Rough figures, taken from calculations and perturbed at random.

For the transition level ε(−2/−4) measured down from the CBM for an O–O defect pair (Oᵢ–Oᵢ) in ferroelectric orthorhombic hafnium(IV) oxide (remark: O_i–O_i(-4) may not be converged), the approximate HSE06 hybrid DFT value is 3.45 eV.
Question: For a N–Y defect pair (N_O–Y_Ge) in alpha-quartz germanium(IV) oxide (remark: N_O–Y_Ge can rearrange into a lower defect; the host may rearrange around N_O–Y_Ge(+1)), what is the transition level ε(+1/0) measured down from the CBM in approximate HSE06 hybrid DFT? Answer: 2.6 eV.
[approximate HSE06 hybrid DFT] The transition level ε(+2/+1) measured down from the CBM for Mg on Si's site next to O on C's site in 4H-SiC (P63mc) (remark: at or just beyond a band edge in HSE06) is about 3.35 eV.
At the approximate HSE06 hybrid DFT level, the transition level ε(0/−1) measured down from the CBM for an O vacancy in sinoite (disilicon dinitride oxide) is about 0.93 eV.
Checked the approximate HSE06 hybrid DFT transition level ε(−1/−2) measured down from the CBM for a Be–Be defect pair (Be_Al–Be_Al) in zinc-blende aluminium arsenide (#216) and got about 1.37 eV.
Property: transition level ε(+1/−1) measured down from the CBM; system: a Sn–O defect pair (Sn_In–Oᵢ) in indium gallium zinc oxide (#10, an ordered alloy) (remark: Sn_In–O_i(-1) is lower with its parts further apart); approximate HSE06 hybrid DFT value: 0.0 eV.
The transition level ε(−1/−2) measured down from the CBM for a Bi–vacancy defect pair (Bi_Ge–V_Ge) in diamond-cubic germanium, according to approximate HSE06 hybrid DFT, is 0.07 eV.
Q: What is the approximate HSE06 hybrid DFT transition level ε(+3/+2) measured down from the CBM for a P–P defect pair (P_In–P_In) in zinc-blende indium monophosphide (#216) (remark: at or just beyond a band edge in HSE06)? A: 0.9 eV.
The predicted transition level ε(+3/+2) measured down from the CBM for a defect pair of vanadium on the Si site and a C self-interstitial in 4H-carborundum (#186), using approximate HSE06 hybrid DFT, is 2.5 eV.
